Q: What does ML-hybrid DFT (HSE06) give for Rb2UBr2Cl4 (space group C2/m)?
A: The estimated band-gap energy is 3.3 eV.

Task: estimate the ML-hybrid DFT (HSE06) result for Ag6Se2F (space group No. 12).
Answer: estimated band-gap energy 0.0 eV

Q: What does ML-hybrid DFT (HSE06) give for LiCu4Mg9BeAl5Te20 (space group P1)?
A: The estimated band-gap energy is 2.7 eV.

Task: estimate the ML-hybrid DFT (HSE06) result for RbAuGe2Cl6 (space group No. 205).
Answer: estimated band-gap energy 4.4 eV

Task: estimate the ML-hybrid DFT (HSE06) result for CaAlO(BO3) (space group Pmc21).
Answer: estimated band-gap energy 6.2 eV

Task: estimate the ML-hybrid DFT (HSE06) result for ScBr2F (space group No. 71).
Answer: estimated band-gap energy 3.9 eV

Q: What does ML-QSGW give for NaTl4Cd8Ag3O16 (space group No. 4)?
A: The estimated band-gap energy is 1.2 eV.

Q: What does ML-hybrid DFT (HSE06) give for KIr4GaAl2Ge (space group No. 107)?
A: The estimated band-gap energy is 0.0 eV.